Machine-learning estimates, not calculations

monoclinic hafnia, As_{O}–Si_{Hf}; ML-HSE06 (remark: shallow levels aren't counted); (5+/3+) level relative to the valence band maximum: 1.71 eV
zinc blende silicon carbide, La substituting for C adjacent to an interstitial vanadium atom; ML-predicted HSE06 (remark: shallow levels aren't counted); (+/0) level relative to the valence band maximum: 1.92 eV
α-quartz silicon dioxide, C_{O}–Y_{Si}; estimated HSE06 (remark: shallow levels aren't counted); (3+/+) level relative to the valence band maximum: 1.64 eV
alpha-Al2O3 (R-3c), Sn on Al's site next to interstitial Ni; surrogate HSE06 (remark: shallow levels aren't counted); (-/2-) level relative to the valence band maximum: 7.85 eV